Values estimated by a neural network for known or invented materials (not calculations).

Q: What does ML-r²SCAN+rVV10 give for TeNiF6 (space group P-3)?
A: The formation energy is -2.13 eV per atom.

Q: What does ML-r2SCAN give for Na2MgTl2B5HO13 (space group C2/c)?
A: The formation energy is -2.11 eV per atom.

Q: What does ML-r2SCAN give for Zn6Te2Rh (space group R-3, No. 148)?
A: The formation energy is -0.18 eV per atom.

Q: What does ML-r²SCAN+rVV10 give for RbLi4Al2Sb3Se10 (space group P-6m2, No. 187)?
A: The formation energy is -0.92 eV per atom.

Task: estimate the ML-r²SCAN+rVV10 result for Mn4InGaSb10 (space group Pmn21, No. 31).
Answer: formation energy -0.08 eV per atom

Q: What does ML-r2SCAN give for Ga3NiN4 (space group Pm-3m, No. 221)?
A: The formation energy is -0.02 eV per atom.

Task: estimate the ML-r2SCAN result for BaGa (space group R-3m, No. 166).
Answer: formation energy -0.46 eV per atom

Task: estimate the ML-r²SCAN+U result for K2PaV3NiO11 (space group I-4, No. 82).
Answer: formation energy -2.58 eV per atom